Estimates for ideal, clean interfaces

estimated r2SCAN+rVV10 predicts that P21/c MoO2(010) on R-3m Y2C(0001) has a work of separation (WoS) of 3.26 J/m^2.
estimated r2SCAN+rVV10 gives LuPd(110) (Pm-3m)/SrZn2P2(10-11) (P-3m1) (remark: this method failed a lab check: work of separation) a work of separation (WoS) of 1.33 J/m^2.
estimated r2SCAN+rVV10 gives PbTiO3(210) (P4mm)/BaZrN2(001) (P4/nmm) a work of separation (WoS) of 1.76 J/m^2.
estimated r2SCAN+rVV10 gives C2 Ni5Ge3(100) on Pm-3n V3Si(110) a work of separation (WoS) of 5.11 J/m^2.
estimated r2SCAN+rVV10 gives NbAu2(10-10) (P6/mmm)/CuGaS2(103) (I-42d) (remark: this method failed a lab check: work of separation) a work of separation (WoS) of 2.82 J/m^2.
estimated r2SCAN+rVV10 predicts that NiSi(111) (Pnma)/BeSe(110) (F-43m) (remark: this method failed a lab check: work of separation) has a work of separation (WoS) of 1.19 J/m^2.
estimated r2SCAN+rVV10 predicts that NiSi(111) (Pnma)/Hf3Ge2(110) (P4/mbm) has a work of separation (WoS) of 4.02 J/m^2.
estimated r2SCAN+rVV10 gives Au(100) (Fm-3m)/MgAg(110) (Pm-3m) a work of separation (WoS) of 2.65 J/m^2.
estimated r2SCAN+rVV10 predicts that Hf2S(0001) (P63/mmc)/TiSe2(0001) (P-3m1) has a work of separation (WoS) of 2.59 J/m^2.
estimated r2SCAN+rVV10 predicts that CaMg2As2(10-11) (P-3m1)/Sr2NI(10-14) (R-3m) has a work of separation (WoS) of 0.83 J/m^2.
estimated r2SCAN+rVV10 gives Hf2Ge(101) (I4/mcm)/IrSi(101) (Pnma) a work of separation (WoS) of 3.51 J/m^2.
estimated r2SCAN+rVV10 predicts that Pmmn CuTe(001) on F-43m AlP(111)A (remark: this method failed a lab check: work of separation) has a work of separation (WoS) of 0.36 J/m^2.
estimated r2SCAN+rVV10 gives PdSi(101) (Pnma)/NbRu(101) (P4/mmm) a work of separation (WoS) of 3.53 J/m^2.
estimated r2SCAN+rVV10 gives Pbcn W2C(111) on Cmcm NiB(111) a work of separation (WoS) of 4.07 J/m^2.
estimated r2SCAN+rVV10 gives YNiBi(110) (F-43m)/Cu2CdGeTe4(001) (I-42m) a work of separation (WoS) of 1.33 J/m^2.
estimated r2SCAN+rVV10 predicts that Ni(100) (Fm-3m)/BaAg5(11-21) (P6/mmm) has a work of separation (WoS) of 2.55 J/m^2.
estimated r2SCAN+rVV10 predicts that Ni(111) on B-ended ScB2(0001) (aluminium diboride structure) (remark: this method has passed no lab check, and failed one on pairs that react) has an interfacial cleavage energy of 5.41 J/m^2.
estimated r2SCAN+rVV10 predicts that Hf5Si3(10-10) (P63/mcm)/Ta3B2(110) (P4/mbm) has a work of separation (WoS) of 5.29 J/m^2.
estimated r2SCAN+rVV10 predicts that Pb(111) (Fm-3m)/BaZrN2(001) (P4/nmm) (remark: this method failed a lab check: work of separation) has a work of separation (WoS) of 0.73 J/m^2.
estimated r2SCAN+rVV10 predicts that HfB2(10-11) (P6/mmm)/BaGeO3(001) (P212121) (remark: this method failed a lab check: work of separation) has a work of separation (WoS) of 1.25 J/m^2.
estimated r2SCAN+rVV10 predicts that Y(0001) on MgB2(10−11) (aluminium diboride structure) (remark: this method has passed no lab check, and failed one on pairs that react) has an interfacial cleavage energy of 2.79 J/m^2.
estimated r2SCAN+rVV10 predicts that Pt(100) (Fm-3m)/CuCl(110) (F-43m) (remark: this method failed a lab check: work of separation) has a work of separation (WoS) of 1.57 J/m^2.
estimated r2SCAN+rVV10 gives Pm-3m TmMg(100) on Pnma ZrGe(110) a work of separation (WoS) of 2.63 J/m^2.
estimated r2SCAN+rVV10 gives Ni(001) bonded to rock salt-structured NaCl(110) (remark: this method failed a lab check: a work of adhesion's change between two substrates) an interfacial cleavage energy of 0.74 J/m^2.
estimated r2SCAN+rVV10 predicts that TbMg(111) (Pm-3m)/PbTiO3(100) (Pm-3m) (remark: this method failed a lab check: work of separation) has a work of separation (WoS) of 2.95 J/m^2.
estimated r2SCAN+rVV10 predicts that ZrO2(111) (Fm-3m)/K3Sb(10-10) (P63/mmc) has a work of separation (WoS) of 0.43 J/m^2.
estimated r2SCAN+rVV10 predicts that ZrGe(110) (Pnma)/MoP(10-11) (P-6m2) has a work of separation (WoS) of 2.86 J/m^2.
estimated r2SCAN+rVV10 predicts that Ba5Sb4(100) (Cmce)/MgSb2O6(100) (P42/mnm) has a work of separation (WoS) of 1.57 J/m^2.
estimated r2SCAN+rVV10 predicts that R-3c NaNO3(11-20) on R3m MoS2(0001) has a work of separation (WoS) of 0.21 J/m^2.
estimated r2SCAN+rVV10 predicts that WC(10-10) (P-6m2)/LiTl(110) (Pm-3m) has a work of separation (WoS) of 1.96 J/m^2.
estimated r2SCAN+rVV10 gives Mo5Ge3(110) (I4/mcm)/Ti(10-10) (P63/mmc) a work of separation (WoS) of 4.3 J/m^2.
estimated r2SCAN+rVV10 predicts that Cu(100) (Fm-3m)/MgAu(100) (Pm-3m) has a work of separation (WoS) of 2.6 J/m^2.